# Values estimated by a neural network for possibly hypothetical materials (not first-principles results)

Task: estimate the ML-r2SCAN+rVV10 with HSE06 band edges result for AlInAs₂(001) [P4̄m2] [zincblende (100)] grown on HgCdTe₂(100) [P4̄m2] [zincblende (110)].
Answer: valence offset (film less substrate) 0.1 eV